Calculated results with some random noise added

Q: What does approximate HSE06 give for the N-on-O substitution next to a vacancy left by a missing Al atom in theta-Al2O3 (remark: N_O–v_Al(-4) may not be converged; N_O–v_Al can rearrange into a lower defect; v_Al(-3) may not be converged)?
A: The fixed-charge binding energy (q = -4) is -1.04 eV.

Q: What does approximate HSE06 give for an O atom occupying a P site paired with a H atom at an interstitial site in zinc-blende GaP (F-43m)?
A: The binding energy for all-neutral constituents is 2.53 eV.

Task: estimate the approximate HSE06 result for the In_Hf-Zr_Hf pair in monoclinic HfO2 (P21/c).
Answer: binding energy for all-neutral constituents 0 eV

Q: What does approximate HSE06 give for As on N's site next to Cd on Ga's site in wurtzite GaN (remark: As_N–Cd_Ga can rearrange into a lower defect)?
A: The binding energy of the complex formed via As_N(+1) + Cd_Ga(0) → As_N–Cd_Ga(+1) is 1.01 eV.

Task: estimate the approximate HSE06 result for Al substituting for Zr paired with an extra, interstitial H atom in Hf0.5Zr0.5O2 in hafnia's polar orthorhombic form, with Hf and Zr in alternate (001) planes.
Answer: binding energy for E_F pinned at the conduction band's bottom 0.41 eV

Q: What does approximate HSE06 give for a complex of La on the Sr site and a H_i interstitial in tetragonal SrTiO3 (remark: sensitive to the host's soft mode; the perfect host can distort, which the reference lacks)?
A: The binding energy (attraction positive) for La_Sr(+1) + H_i(+1) → La_Sr–H_i(+2) is 0.21 eV.

Task: estimate the approximate HSE06 result for the nearest-neighbour configuration of the As vacancy and the Zn-on-Ga substitution in CuAu-I ordered InGaAs2 (P-4m2) (an ordered alloy).
Answer: binding energy for all-neutral constituents 1.15 eV

Q: What does approximate HSE06 give for an extra C atom between lattice sites with Si at a site normally held by C as its nearest neighbour in 4H-SiC (remark: Si_C–C_i(+4) has rearranged away from the named sites; Si_C–C_i(+4) may not be converged)?
A: The charge-conserving binding energy for Si_C(+1) + C_i(+2) + h⁺ → Si_C–C_i(+4) is 5.27 eV.

Task: estimate the approximate HSE06 result for N on O's site next to a vacancy of Y in cubic Y2O3 (Ia-3).
Answer: binding energy (positive if they attract) (N_O(0) + v_Y(-3) → N_O–v_Y(-3)) 0.25 eV

Q: What does approximate HSE06 give for the P_Si-Ni_i complex in silicon?
A: The charge-conserving binding energy for P_Si(+1) + Ni_i(0) + e⁻ → P_Si–Ni_i(0) is 0.27 eV.

Task: estimate the approximate HSE06 result for the first-neighbour pair formed by the Sn_Si substitutional defect and the Ga_Si substitutional defect in α-quartz SiO2 (P3221).
Answer: binding energy (positive if they attract) (Ga_Si(0) + Sn_Si(0) → Ga_Si–Sn_Si(0)) 0.04 eV

Task: estimate the approximate HSE06 result for a complex of one O atom in an interstitial position and a vacancy on the Ge sublattice at nearest-neighbour separation in zinc-blende SiGe (an ordered alloy) (remark: v_Ge–O_i(-2) can rearrange into a lower defect; the host may rearrange around v_Ge–O_i(-2); v_Ge–O_i can rearrange into a lower defect; v_Ge(-2) can rearrange into a lower defect).
Answer: defect-pair binding energy for v_Ge(-2) + O_i(0) → v_Ge–O_i(-2) 2.64 eV